Estimated by a model fitted to DFT

Si on Al's site next to Sr on Al's site in alpha-Al2O3 in R-3c was studied in ML-estimated hybrid DFT (HSE06) (remark: shallow levels aren't counted), where its E(+/0) - E_VBM equals 0.85 eV. Within estimated hybrid DFT (HSE06), a pair made of a C substitutional on Y and a Zr substitutional on Y in cubic Y2O3 in #206 (remark: shallow levels aren't counted) is found to have an E(2+/0) - E_VBM of 3.87 eV.